Properties predicted by machine learning for possibly hypothetical materials (not first-principles results).

* brownmillerite-type Al$_{2}$Ca$_{2}$O$_{5}$: ML-r²SCAN frequency of the uppermost LO branch as q → 0 885 1/cm
* monoclinic CoP$_{3}$O$_{9}$ in P2$_{1}$: ML-r²SCAN frequency of the uppermost LO branch as q → 0 1319 1/cm
* monoclinic ZrHf$_{2}$Zn$_{3}$N$_{6}$ in C2/m: ML-r²SCAN frequency of the uppermost LO branch as q → 0 727 1/cm
* rhombohedral HgN$_{2}$O$_{6}$ in R$\bar{3}$: ML-r²SCAN frequency of the uppermost LO branch as q → 0 1500 1/cm
* monoclinic Ga$_{2}$AsO$_{4}$Cl in P2$_{1}$/m: ML-r2SCAN+U frequency of the uppermost LO branch as q → 0 883 1/cm
* FrHoCl4 in P2/c: ML-r2SCAN+rVV10 frequency of the uppermost LO branch as q → 0 308 1/cm
* orthorhombic ZnCa$_{2}$F$_{6}$ in Cmce: ML-r²SCAN frequency of the uppermost LO branch as q → 0 526 1/cm
* monoclinic TiNiTl$_{2}$O$_{6}$ in C2/m: ML-r2SCAN+U frequency of the uppermost LO branch as q → 0 697 1/cm
* monoclinic SnBe$_{2}$SiP$_{4}$ in C2/c: ML-r²SCAN frequency of the uppermost LO branch as q → 0 614 1/cm
* Co(SeO₄)F in No. 2: ML-r2SCAN+U frequency of the uppermost LO branch as q → 0 967 1/cm
* monoclinic CaNaBO$_{3}$ in P2$_{1}$/c: ML-r²SCAN frequency of the uppermost LO branch as q → 0 1400 1/cm
* Ca2GaRuO6 in P21/c: ML-r²SCAN frequency of the uppermost LO branch as q → 0 749 1/cm
* monoclinic MgH$_{2}$C$_{4}$O$_{4}$ in C2/c: ML-r²SCAN frequency of the uppermost LO branch as q → 0 3440 1/cm
* monoclinic Co$_{3}$Fe$_{2}$Sc$_{3}$O$_{14}$ in Cm: ML-r2SCAN+U frequency of the uppermost LO branch as q → 0 737 1/cm
* orthorhombic AuLaOS in Cmme: ML-r²SCAN frequency of the uppermost LO branch as q → 0 518 1/cm
* rhombohedral Be$_{3}$Si$_{2}$O$_{7}$ in R32: ML-r²SCAN frequency of the uppermost LO branch as q → 0 1236 1/cm